Q: What does an ML model of a learned potential give for amorphous Si34Al31Y23Ta12 oxide?
A: The density (d) is 3.92 g/cm³.

Task: estimate the ML model of a learned potential result for amorphous Ga0.28Si0.11As0.61.
Answer: density (d) 4.54 g/cm³

Task: estimate the ML model of a learned potential result for amorphous Ge0.05Si0.25Te0.63S0.07.
Answer: density (d) 4.27 g/cm³

Q: What does an ML model of a learned potential give for amorphous As25Ge23Se25S27?
A: The density (d) is 3.70 g/cm³.

Q: What does an ML model of a learned potential give for amorphous Al0.63Te0.34Ta0.03O1.7?
A: The density (d) is 3.94 g/cm³.

Task: estimate the ML model of a learned potential result for amorphous As38Ge7Se55.
Answer: density (d) 4.19 g/cm³

Q: What does an ML model of a learned potential give for amorphous Ge0.3Si0.1Sb0.13Te0.37Se0.1?
A: The density (d) is 5.01 g/cm³.

Task: estimate the ML model of a learned potential result for amorphous Si70Sr20Y10 oxynitride with 9% N.
Answer: density (d) 3.11 g/cm³

Q: What does an ML model of a learned potential give for amorphous Y0.59Si0.23Ti0.18O1.7?
A: The density (d) is 4.44 g/cm³.

Task: estimate the ML model of a learned potential result for amorphous silicon yttrium lanthanum oxynitride (Y/(Si+Y+La) = 0.28, La/(Si+Y+La) = 0.13, N/(N+O) = 0.3).
Answer: density (d) 4.04 g/cm³

Q: What does an ML model of a learned potential give for amorphous Si50Y45La5 oxynitride with 15% N?
A: The density (d) is 4.07 g/cm³.

Q: What does an ML model of a learned potential give for amorphous Ge0.3Te0.25Se0.45?
A: The density (d) is 4.47 g/cm³.

Task: estimate the ML model of a learned potential result for amorphous Al0.11Ga0.09Te0.8.
Answer: density (d) 5.33 g/cm³

Task: estimate the ML model of a learned potential result for amorphous Sb16Si8Se76.
Answer: density (d) 4.40 g/cm³

Q: What does an ML model of a learned potential give for amorphous Y0.49Mg0.27Sc0.24O1.36?
A: The density (d) is 4.33 g/cm³.

Q: What does an ML model of a learned potential give for amorphous silicon tantalum aluminum oxynitride (Ta/(Si+Ta+Al) = 0.22, Al/(Si+Ta+Al) = 0.14, N/(N+O) = 0.11)?
A: The density (d) is 3.51 g/cm³.

Task: estimate the ML model of a learned potential result for amorphous Si44Mg36Sc20 oxide.
Answer: density (d) 2.84 g/cm³

Q: What does an ML model of a learned potential give for amorphous Al56Sm18Y17Si9 oxide?
A: The density (d) is 4.01 g/cm³.

Q: What does an ML model of a learned potential give for amorphous Si81Ta19 oxynitride with 14% N?
A: The density (d) is 3.33 g/cm³.

Q: What does an ML model of a learned potential give for amorphous Si0.63Ti0.29Y0.08O1.96?
A: The density (d) is 2.79 g/cm³.

Q: What does an ML model of a learned potential give for amorphous Ga0.11As0.28Te0.4Se0.21?
A: The density (d) is 5.05 g/cm³.

Q: What does an ML model of a learned potential give for amorphous Sb0.12Te0.72Se0.16?
A: The density (d) is 5.74 g/cm³.

Q: What does an ML model of a learned potential give for amorphous Al0.08Ge0.47Se0.45?
A: The density (d) is 4.55 g/cm³.

Q: What does an ML model of a learned potential give for amorphous Ge0.21Si0.03Se0.76?
A: The density (d) is 3.84 g/cm³.